{"compound": "(01-1)-oriented Fe1 Ge16 P1 S48 Si6 surface", "space_group": "P1", "method": "ML-DFT (r2SCAN)", "surface energy [J/m²]": 0.29}
{"compound": "monolayer α-In2Se3 (octahedral In down) on Cd(10-10)", "method": "ML-r²SCAN+rVV10 with HSE06 band edges", "remark": "this method failed a lab check", "n-type Schottky barrier [eV]": -0.53}
{"compound": "Au1 Cu2 La2 Pd1 Zn2", "space_group": "Cmc2_1", "method": "ML-DFT (r2SCAN)", "plasma energy ħω_p [eV]": 3.53}
{"compound": "Cl10 O7 Si6", "space_group": "P2_1/m", "system": "vacancy-mediated chlorine self-diffusion, ion charge: 3, path: the easiest", "method": "ML-r²SCAN on a learned potential's paths", "migration energy [eV]": 0.60}
{"compound": "Rb2 S2", "space_group": "P-62m", "system": "rubidium vacancy defect", "method": "ML-r²SCAN+rVV10 with HSE06 band edges", "remark": "further charges may be stable", "E(0/-1) - E_VBM [eV]": 1.19}
{"compound": "NdHg(111) contact on cubic ZrO2(111)", "method": "ML-r²SCAN+rVV10 with HSE06 band edges", "remark": "this method failed a lab check; 4f levels left out", "n-type Schottky barrier [eV]": 0.54}
{"compound": "Cs17U7CoI14Cl33", "space_group": "C2/m", "system": "at 300 K", "method": "ML-r²SCAN+U+rVV10", "monoisotopic lattice thermal conductivity [W m-1 K-1]": 0.321}
{"compound": "amorphous Ge29.1Ti5.5O57.5N7.8", "method": "ML-DFT (r2SCAN)", "remark": "a learned potential made the glass", "predicted gap with tail states [eV]": 2.78}